Surrogate-model predictions for possibly hypothetical materials (not first-principles results).

[ML-r²SCAN+rVV10, averaged at 300 K] SbO(TaO4) (space group Pnma): avg. mh* = 2.78 m_0
[ML-HSE] Al1 Ba3 Hf2 O9 (space group P-3m1, trigonal): predicted band-gap energy = 0.00 eV
[ML-r²SCAN+rVV10] melt-quenched amorphous Ge–As–Te (28 at.% Ge, 34 at.% As and 38 at.% Te) (remark: a learned potential made the glass): formation energy = 0.08 eV/atom
[ML-r²SCAN+rVV10] aluminum diboride (0001) [P6/mmm] covered by gold(111) [Fm-3m] (remark: this method failed a lab check): work of interfacial separation = 2.62 J m-2
[ML-r²SCAN] As1 V1 Zr3 (space group Cmcm, orthorhombic): electrical resistivity at 300 K = 97 uOhm cm
[ML-r²SCAN] (111)-oriented Ca2 Fe2 N5 Ta1 surface (space group Pnnm, orthorhombic), from the bulk band edges: VBM depth below vacuum = 3.76 eV
[ML-r²SCAN] Cd1 O6 Sb2 (space group P-31m, trigonal), neutral O monovacancy, O-rich conditions: E_form = 3.86 eV
[ML-r²SCAN+rVV10] monolayer ZrS3 on Hf(10-10): unrelaxed separation energy per unit area = 6.53 J m-2
[ML-r²SCAN with HSE06 band edges] YPd3 on H-terminated diamond(001) (remark: this method failed a lab check): Schottky barrier to the conduction band = 4.07 eV
[ML-r²SCAN] Ge1 Nd1 O5 Sc1 (space group C2/c, monoclinic) (remark: 4f levels left out): predicted band-gap energy = 4.43 eV
[ML-r²SCAN] (001)-oriented Al10 Li5 N20 Nb3 V2 surface (space group P2_1, monoclinic): γ_surf = 1.71 J m-2
[ML-r²SCAN] Li2La2Zn11Pd2 (space group R-3), (0001) surface: γ_surf = 1.00 J m-2
[ML-r²SCAN+rVV10] 1L-Bi2Se3 on a ruthenium(10-10) electrode: unrelaxed separation energy per unit area = 4.36 J m-2
[ML-r²SCAN+rVV10] barium bismuthate (111) [C2/m] covered by sodium bromide (100) [Fm-3m] (remark: this method failed a lab check): work of interfacial separation = 0.47 J m-2
[ML-DD-r²SCANH with spin-orbit coupling] ScCrO3 (space group R3c): predicted band-gap energy = 4.89 eV
[ML-r²SCAN] Tb2MgP2O9 (space group C2/c), neutral P vacancy, P-rich: E_form = 12.84 eV
[ML-HSE06 + SOC] Al0.5Ga0.5As/In0.125Al0.875As0.625Sb0.375 interface, strained to GaAs (001) (remark: this method failed a lab check): Ec(In0.125Al0.875As0.625Sb0.375) - Ec(Al0.5Ga0.5As) = -0.31 eV
[ML-r²SCAN+rVV10] P-6m2 NbN(10-11) on I-42d CuInSe2(101) (remark: this method failed a lab check): work of interfacial separation = 2.55 J m-2
[ML-r²SCAN+rVV10] 1L-WSSe (S side down) on a hafnium(0001) electrode: unrelaxed separation energy per unit area = 2.71 J m-2
[ML-HSE] Al1 Cl4 I2 K2 Li1 (space group C2/c, monoclinic): predicted band-gap energy = 4.78 eV
[ML-r²SCAN+rVV10] In(101) on WO2(111) (tugarinovite structure) (remark: this method failed a lab check): work of separation (WoS) = 0.99 J m-2
[ML-r²SCAN] Mg1 Pb3 (space group Pm-3m, cubic), neutral Mg monovacancy, Mg-rich conditions: E_form = 0.26 eV
[ML-r²SCAN+rVV10] CH5O3P (space group P2_1/c, monoclinic): electron effective mass m* = 0.73 m_0
[ML-HSE] I28 Na7 O14 Ta7 Zr3 (space group P1, triclinic): predicted band-gap energy = 1.85 eV